Estimates, from a fitted model

For each compound: ML-estimated ionization energy [eV]; ML-estimated Young's modulus [GPa]; ML-estimated heat of formation [eV/atom]
Fe0.198Co0.792O is 4.58, 170, -1.3
F3H6MnNO is 6.58, 40, -1.5
GaO is 6.47, 100, -2.0
Ge2STe is 5.39, 39, -0.24
RbSnCl3 is 6.53, 22, -1.6
I6K3Pr is 6.13, 14, -1.7
H4AuC2O2N3 is 7.01, 18, -0.27
HfS0.76Se1.24 is 6.47, 61, -1.6
CuKSe6 is 5.11, 25, -0.33
Ga2InSb3 is 4.83, 70, -0.18
F11Ge6S6Sb3 is 6.74, 25, -1.5
NiO3P is 7.64, 140, -2.0
Ba2CaSb2 is 3.35, 40, -1.2